{"formula": "film of crystalline W3VN4 on amorphous HfSiO4", "xc": "ML-DFT (r2SCAN)", "remark": "a learned potential made the glass", "work of adhesion W_ad for rigid separation [J/m2]": 0.9}
{"formula": "film of largely disordered CuTi on amorphous HfO2, with 7 interfacial O atoms per nm²", "xc": "ML-DFT (r2SCAN)", "remark": "a learned potential made the glass", "work of adhesion W_ad for rigid separation [J/m2]": 3.8}